Rough figures, taken from calculations and perturbed at random.

Note on migration of the $\mathrm{Ga_{Ti}}$–$\mathrm{V_{Ti}}$ pair in C54 TiSi$_{2}$: upper bound for the barrier height of long-range 3-D migration with approximate DFT (r2SCAN) is about 4.19 eV.
Method: approximate DFT (r2SCAN); property: upper bound for the barrier height of long-range 3-D migration; structure: Ge migration by the interstitial mechanism in SiC (P63mc, 4H, charge +2); value: 2.1 eV.
The predicted upper bound for the barrier height of long-range 3-D migration for migration of the $\mathrm{Ti_{Zn}}$–$\mathrm{V_{Zn}}$ pair in wurtzite ZnO (neutral charge state), using approximate DFT (r2SCAN), is 2.33 eV.
Applied to migration of the chromium interstitial in wurtzite AlN (3+ charge state, unpaired electrons: 3), approximate DFT (r2SCAN) gives the upper bound for the barrier height of long-range 3-D migration as 2.8 eV.
The approximate DFT (r2SCAN) upper limit of the migration energy within the (0 1 0) plane for Fe migration by the interstitial mechanism in HfZrO4 (Pc, ordered ferroelectric, charge 0, unpaired electrons: 2) is 1.83 eV.
Checked the approximate DFT (r2SCAN) upper bound for the barrier height of long-range 3-D migration for migration of the tin interstitial in wurtzite GaN (4+ charge state) (remark: In r2SCAN a form with the displaced host atom further from the guest, or the host further rearranged, lies up to 0.5 eV below the lowest compact form) and got about 2.4 eV.
As for S migration by the interstitial mechanism in La2O3 (P-3m1, hexagonal, charge +2), the upper bound for the barrier height of long-range 3-D migration with approximate DFT (r2SCAN) comes out at about 0.81 eV.
For reference, the approximate DFT (r2SCAN) upper bound for the barrier height of long-range 3-D migration for Be migration by the interstitial mechanism in GaN (P63mc, wurtzite, charge +2) is about 2.07 eV.
Using approximate DFT (r2SCAN), we find that the upper bound for the barrier height of long-range 3-D migration for migration of the carbon interstitial in hexagonal La$_{2}$O$_{3}$ (4+ charge state) (remark: The lowest form's or the saddle's largest moves, in the smaller cell and then in HSE06, add up to over 0.8 Å, so HSE06's value is less sure) is about 2.9 eV.
This section concerns P migration by the interstitial mechanism in WSe2 (P63/mmc, bulk 2H, charge +1) (remark: r2SCAN's barrier changed by +0.12 eV from the smaller supercell to the larger, so it may not be converged in the cell's size; At the lowest form or the saddle a carrier is only weakly bound, and spreads over much of the supercell), whose upper bound for the barrier height of long-range 3-D migration in approximate DFT (r2SCAN) is 2.0 eV.
Q: What is the approximate DFT (r2SCAN) upper bound for the barrier height of long-range 3-D migration for migration of the $\mathrm{S_{Si}}$–$\mathrm{V_{Si}}$ pair in 4H-SiC (1+ charge state, unpaired electrons: 1)? A: about 6.30 eV.
We report the approximate DFT (r2SCAN) upper bound for the barrier height of long-range 3-D migration for migration of the carbon interstitial in polar orthorhombic HfO$_{2}$ (4+ charge state) as about 2.17 eV.
Q: What is the approximate DFT (r2SCAN) upper bound for the barrier height of long-range 3-D migration for migration of the copper interstitial in orthorhombic YF$_{3}$ (2+ charge state, unpaired electrons: 1)? A: 2.5 eV.
Our approximate DFT (r2SCAN) estimate of the upper limit of the migration energy within the (0 1 0) plane for migration of the fluorine interstitial in ordered ferroelectric HfZrO$_{4}$ (1- charge state) is 1.11 eV.
According to approximate DFT (r2SCAN), the upper bound for the barrier height of long-range 3-D migration for Ag migration by the interstitial mechanism in GeO2 (P3121, α-quartz, charge +1) equals 0.82 eV.
Within approximate DFT (r2SCAN), the upper bound for the barrier height of long-range 3-D migration for Li migration by the interstitial mechanism in TiO2 (P42/mnm, rutile, charge +1) (remark: The lowest form's or the saddle's largest moves, in the smaller cell and then in HSE06, add up to over 0.8 Å, so HSE06's value is less sure) comes to 1.07 eV.
As for migration of the palladium interstitial in polar orthorhombic HfO$_{2}$ (2+ charge state), the upper bound for the barrier height of long-range 3-D migration with approximate DFT (r2SCAN) comes out at about 3.73 eV.
